Surrogate-model predictions for materials that may not exist (not simulated directly)

We ran ML-r2SCAN+rVV10 shifted to the HSE06 gap on GaGeS (R-3m) and found that its onset of direct absorption at 1 per μm is 1.47 eV.
When Mn2Co(SO4)2(TeO3)2 (P-1) is calculated with ML-r2SCAN+U, the widest phonon gap is 191 cm-1.
We ran ML-HSE06 + spin-orbit coupling on InP0.9375As0.0625/Ge0.1875Si0.8125 (substrate: AlAs0.625Sb0.375(001)) and found that its estimated second layer's gap is 0.407 eV.
We ran ML-r2SCAN+rVV10 shifted to the HSE06 gap on Si2O(BO3)2 (Pnn2) and found that its refractive index at 589 nm is 1.48.
When Sr3Ta2ZnIn2O12 (P1) is calculated with ML-r2SCAN + spin-orbit coupling, the conduction spin splitting coefficient α is 0.0865 eV Å.
We ran ML-r2SCAN+rVV10 on C13H11ClO3Se (P-1) and found that its electron density of states mass is 6.7 m_e.
We ran ML-r2SCAN+rVV10 on TiN(001) on V2C(111) (ζ-Fe2N structure) and found that its spacing is 1.62 Å.
We ran ML-DD-RSH-CAM on interstitial Sb in LuSbO4 (C2/c) (remark: further charges may be stable) and found that its transition level below conduction band (0/-1) is 1.09 eV.
We ran ML-r2SCAN+rVV10 shifted to the HSE06 gap on Fr3Na2U2AtSe4O7 (P-1) and found that its estimated onset above band gap is 0.137 eV.
When Bi(0001)/LuMg(100) is calculated with ML-r2SCAN+rVV10, the contact potential is 1.00 eV.
When magnesium silicon nitride (Pbca) (at 300 K) is calculated with ML-DFT (r2SCAN), the tunnelling percent of conductivity is 3.9.
When Na4MgIn2TiSe2S6 (C2/m) is calculated with ML-hybrid DFT (HSE06), the volume is 21.2 Å³ per atom.
When SrIn4Sn2 (I4/mcm) is calculated with ML-DFT (r2SCAN), the reflectance (dip in reflectance) is 68.4 %.
When CaZn15Si8O32 (P1) is calculated with ML-r2SCANh, the estimated band gap with spin-orbit coupling is 4.41 eV.
We ran ML-DFT (r2SCAN) on LaIr3Sb2 (P6/mmm) and found that its absorption of a small sphere in water (700 to 1350 nm) is 5.22 μm²/μm³.
We ran ML-r2SCAN+rVV10 on Rb2BiHBr6 (Cm) and found that its elastic constant (C13) is 8 GPa.
When Sr3Ir4Sn4 (I-43m) is calculated with ML-DFT (r2SCAN), the longitudinal sound speed is 4.02 km/s.
We ran ML-DFT (r2SCAN) on TaNi9In2 (P4/mmm) and found that its colour CIELAB (L*) is 83.2.
When NiPtSb2 (I4/mmm) is calculated with ML-DFT (r2SCAN), the resistivity times mean free path is 11.0 ×10⁻¹⁶ Ω m².
When ZnIn2PtO6 (R3) is calculated with ML-DFT (r2SCAN), the hole polaron mass is 4.8 m_e.
We ran ML-r2SCAN+rVV10 on Fm-3m KF(100) on Pbcn MgTe2O5(010) and found that its shortest distance across is 2.16 Å.
When MgIrPdGe2 (I-4m2) is calculated with ML-DFT (r2SCAN), the formation energy with spin-orbit coupling is -0.33 eV/atom.
We ran ML-r2SCAN+rVV10 on TiAl(101) on CaO(001) (rock salt structure) and found that its spacing is 2.42 Å.
We ran ML-DFT (r2SCAN) on AgGa3As2S2 (P-4m2) and found that its largest shear thickness coupling k2 is 0.4 %.
When K2Si2S6 (P21/c) is calculated with ML-r2SCAN + spin-orbit coupling, the r2SCAN gap with the coupling is 2.92 eV.
We ran ML-DFT (r2SCAN) on Ca2MgAg5 (I4/mmm) and found that its unscreened plasma energy of free electrons is 5.84 eV.
When GaGe8As (R3m) is calculated with ML-r2SCANh, the estimated least direct gap is 0.72 eV.
We ran ML-DFT (r2SCAN) on CuB2C2 (Pnnm) and found that its estimated least direct gap is 0.68 eV.
When ClNi2 (P21/m) is calculated with ML-r2SCAN+rVV10, the size of the spin polarisation at Fermi level is 2.3 %.
We ran ML-r2SCAN+U on Na2UO2(AlO3) (Cmcm) and found that its highest longitudinal phonon frequency at gamma is 958 cm-1.
We ran ML-DFT (r2SCAN) on CaPu4Si7Pd8 (Cc) and found that its elastic constant (C66) is 50.1 GPa.
We ran ML-DFT (r2SCAN) on Eu3TiO6 (Cmc21) and found that its cohesive energy with spin-orbit coupling is 6.20 eV/atom.